Estimates, from a fitted model

# ML-estimated formation enthalpy [eV/atom]; ML-estimated θ_D [K]
Gd₅Y₃Pb₄O₂₀: -2.83, 360
SrMoF6: -3.20, 260
Ni₃As: -0.32, 330
Cr₄Al₃: -0.15, 560
Pr₂Pt₂S₇: -1.30, 270
SrZn₂P₂Se₈: -0.72, 210
LiSTl: -0.84, 160
In₀.₃₈Ga₁.₆₂O₃: -2.18, 510
GaBr: -0.72, 170
Tb₃HoAg: -0.17, 170
Zn1.69Cu1.28As0.2P1.8O8: -2.02, 420
Li₈GeS₆: -1.33, 420
RbC: 0.00, 160
YGa₃: -0.59, 280
CeB: -0.49, 310
Rb₂MoBr₆: -1.35, 130
La₂Ir₂O₇: -2.30, 390
SmCr₃I₁₂: -0.79, 140
Li₂PbBr₄: -1.38, 150
BiSeCl: -0.67, 150
Ce0.819La0.091O2: -3.76, 440
RhBr3 (C2/m): -0.59, 160
Zn₄Si₃: -0.02, 390
rhombohedral Zr₆Au₁.₄Ga₅.₆ (R3̄m): -0.67, 330